A fitted model's guesses for known or invented materials:

Formula, Space group, System, Theory, Remark, Result
platinum silicide/4H-SiC(0001), -, -, ML-r2SCAN meta-GGA, -, interface energy 1.3 J m-2
BeTiN2(110), No. 122, -, ML-r2SCAN+rVV10, -, ionization potential 5.3 eV
La2AlCo4Si2Ni, P21/m, -, ML-r2SCAN meta-GGA, -, bare plasma frequency ωpl 2.4 eV
CaAg6Ge2, P-3m1, (0001) surface, ML-r2SCAN+rVV10, -, E_vac − EF 3.2 eV
Pt(111) on YTaO4(−111) (M′-fergusonite structure), -, -, ML-r2SCAN+rVV10 with HSE06 band edges, -, Schottky barrier height for electrons 2.7 eV
magnesium selenide/aluminum antimonide interface (substrate: Ge(110)), -, -, ML-HSE06+SOC, this method failed a lab check, Ec(second layer) - Ec(first layer) -0.2 eV
Mg2NiIr5B2, P4/mbm, "B migration by the vacancy mechanism, path: the easiest", ML-r2SCAN on a learned potential's paths, -, barrier height for migration 2.6 eV
Sr2NbVO6, No. 87, -, ML-r2SCAN+U, without LO-TO splitting, top zone-centre optical mode 816 1/cm
BaMg3O4(100), No. 139, -, ML-r2SCAN meta-GGA, -, ionization potential 3.8 eV
Tl2AgCaBr5, No. 123, -, ML-r2SCAN+rVV10, -, E_f -1.3 eV per atom
CoGa/InGaP2(001), -, -, ML-r2SCAN meta-GGA, -, interface energy 0.7 J m-2
Ga10AgGe2Ir, P4/mmm, -, ML-r2SCAN meta-GGA, -, bare plasma frequency ωpl 6.1 eV